Machine-learning estimates, not calculations

| formula | space group | system | theory | remark | result |
|---|---|---|---|---|---|
| monoclinic HfO2 | P2_1/c | Ag_Hf–Y_Hf pair | estimated HSE06 hybrid DFT | shallow levels aren't counted | charge-state transition level (0/-1) referenced to the VBM 0.83 eV |
| 4H-SiC | P63mc | B on Si's site next to Cd on Si's site | ML-estimated HSE06 hybrid DFT | shallow levels aren't counted | charge-state transition level (-2/-3) referenced to the VBM 1.97 eV |
| InGaZnO4 | P2/m | interstitial Be next to interstitial O, an ordered alloy | surrogate HSE06 hybrid DFT | - | binding energy of the complex for neutral defects (> 0 is attractive) 3.07 eV |
| B3 AlAs | - | Ni_Al–Zn_Al pair | ML-HSE06 hybrid DFT | shallow levels aren't counted | charge-state transition level (-1/-2) referenced to the VBM 0.97 eV |
| 2H-WS2 | - | Cl_S–Se_S pair | ML-HSE06 hybrid DFT | - | binding energy of the complex for Cl_S^× + Se_S^× → (Cl_S-Se_S)^× (> 0 is attractive) -0.04 eV |
| zinc-blende CdTe | - | Ta_Cd–V_Cd pair | ML-HSE06 hybrid DFT | shallow levels aren't counted | charge-state transition level (+1/-1) under the CBM 1.18 eV |
| diamond cubic Si | - | N_Si–Mn_i pair | ML-HSE06 hybrid DFT | shallow levels aren't counted | charge-state transition level (+1/0) under the CBM 0.6 eV |
| alpha-quartz GeO2 | - | Te_O–H_i pair | surrogate HSE06 hybrid DFT | shallow levels aren't counted | charge-state transition level (+1/-1) referenced to the VBM 4.59 eV |
| monoclinic HfZrO4 | Pc | As_O–Be_Zr pair, modeled as an ordered alloy | estimated HSE06 hybrid DFT | shallow levels aren't counted | charge-state transition level (-1/-3) referenced to the VBM 3.25 eV |
| diamond-cubic Ge | Fd-3m | Al_Ge–Zn_Ge pair | estimated HSE06 hybrid DFT | - | binding energy of the complex for Al_Ge′ + Zn_Ge′′ → (Al_Ge-Zn_Ge)′′′ (> 0 is attractive) -0.93 eV |
| β-Si3N4 | P63/m | In on Si's site next to Lu on Si's site | ML-estimated HSE06 hybrid DFT | - | binding energy of the complex for In_Si′ + Lu_Si^× → (In_Si-Lu_Si)′ (> 0 is attractive) 0.11 eV |
| h-BN | P63/mmc | La on B's site next to interstitial Fe | ML-estimated HSE06 hybrid DFT | - | binding energy of the complex for Fermi level in the middle of the gap (> 0 is attractive) 1.05 eV |
| wurtzite AlN | P63mc | W on Al's site next to Zn on Al's site | ML-estimated HSE06 hybrid DFT | - | binding energy of the complex for W_Al^••• + Zn_Al′ → (W_Al-Zn_Al)^•• (> 0 is attractive) 1.54 eV |
| sapphire (Al2O3) | - | S_O–Ni_i pair | ML-estimated HSE06 hybrid DFT | shallow levels aren't counted | charge-state transition level (-1/-2) referenced to the VBM 8.07 eV |
| wurtzite ZnO | - | V_O–C_i pair | surrogate HSE06 hybrid DFT | - | binding energy of the complex for V_O^•• + C_i^× → (V_O-C_i)^•• (> 0 is attractive) 1.39 eV |
| beta-Ga2O3 | - | Mo_Ga–Sb_Ga pair | ML-estimated HSE06 hybrid DFT | - | binding energy of the complex for Fermi level in the middle of the gap (> 0 is attractive) -0.6 eV |
| HfSiO4 | I41/amd | Ba on Si's site next to Ti on Hf's site | surrogate HSE06 hybrid DFT | - | binding energy of the complex for Ba_Si^•• + Ti_Hf^× → (Ba_Si-Ti_Hf)^•• (> 0 is attractive) 1.1 eV |
| zinc-blende SiGe | F-43m | Na_Ge–V_Si pair, modeled as an ordered alloy | ML-predicted HSE06 hybrid DFT | shallow levels aren't counted | charge-state transition level (+1/0) referenced to the VBM 0.03 eV |
| LiTaO3 | R3c | Si migration by the interstitial mechanism, rhombohedral, charge +4 | ML-predicted r2SCAN meta-GGA | - | migration barrier 2.39 eV |
| C | Fd-3m | Pt on C's site next to interstitial O | estimated HSE06 hybrid DFT | shallow levels aren't counted | charge-state transition level (+2/+1) under the CBM 5.16 eV |
| monoclinic ZrO2 | - | Ti_Zr–N_i pair | ML-estimated HSE06 hybrid DFT | - | binding energy of the complex for Ti_Zr′ + N_i′′ → (Ti_Zr-N_i)′′′ (> 0 is attractive) -0.07 eV |
| zinc-blende GaSb | - | defect pair of a fluorine interstitial and a vanadium interstitial | ML-estimated HSE06 hybrid DFT | - | binding energy of the complex for Fermi level in the middle of the gap (> 0 is attractive) 0.57 eV |
| bixbyite In2O3 | Ia-3 | Mo on In's site next to S on O's site | ML-estimated HSE06 hybrid DFT | shallow levels aren't counted | charge-state transition level (+2/+1) under the CBM 0.49 eV |
| wurtzite GaN | P63mc | Mo on Ga's site next to interstitial N | ML-HSE06 hybrid DFT | - | binding energy of the complex for neutral defects (> 0 is attractive) 1.98 eV |
| zinc-blende GaAs | - | Cl_As–Sr_Ga pair | ML-predicted HSE06 hybrid DFT | - | binding energy of the complex for Fermi level in the middle of the gap (> 0 is attractive) 1.4 eV |
| α-quartz SiO2 | P3221 | interstitial Cr next to interstitial Li | ML-HSE06 hybrid DFT | - | binding energy of the complex for Cr_i′ + Li_i^• → (Cr_i-Li_i)^× (> 0 is attractive) 2.02 eV |
| cubic Y2O3 | Ia-3 | interstitial Cl next to interstitial Cl | surrogate HSE06 hybrid DFT | - | binding energy of the complex for Fermi level at the conduction band minimum (> 0 is attractive) 0.2 eV |
| rhombohedral perovskite LaAlO3 | - | Hf_La–Co_i pair | surrogate HSE06 hybrid DFT | - | binding energy of the complex for Hf_La^× + Co_i′ → (Hf_La-Co_i)′ (> 0 is attractive) 0.82 eV |